ML estimates for materials that may not exist (not first-principles results)

RbSr(NH)(NH2) [Pnma, No. 62] by ML-DFT (r2SCAN) → bulk elastic modulus 25 GPa
Ni2HfO4 [P2/c, No. 13] by ML-r²SCAN+U → bulk elastic modulus 171 GPa
Ca2CoTaO6 [P21/m] by ML-r²SCAN+U → bulk elastic modulus 171 GPa
Na2LiUCl6 [Cmc21, No. 36] by ML-r²SCAN+U+rVV10 → bulk elastic modulus 24 GPa
Zr4InN2 [Cmcm, No. 63] by ML-DFT (r2SCAN) → bulk elastic modulus 163 GPa
Fr4Cs2HfZr2Se9 [P-1, No. 2] by ML-r²SCAN+rVV10 → bulk elastic modulus 16 GPa
N2Cl3Se [Cc, No. 9] by ML-r²SCAN+rVV10 → bulk elastic modulus 10 GPa
Sc8CuZn2 [Fm-3m] by ML-DFT (r2SCAN) → bulk elastic modulus 68 GPa